Machine-learning estimates, not calculations

With ML-estimated HSE06 hybrid DFT, we obtain for a Cl_i-Zn_Zr pair in monoclinic ZrO2 a pairing energy for Fermi level at the host's own trapped hole's level (positive = bound) of 0.84 eV.

With ML-HSE06 hybrid DFT, we obtain for an O_i-Mg_Hf pair in ZrHfO4 in Pc (ordered arrangement of the alloy atoms) a pairing energy for Mg_Hf^{-2} + O_i^{-2} ⇌ (Mg_Hf-O_i)^{-4} (positive = bound) of -0.12 eV.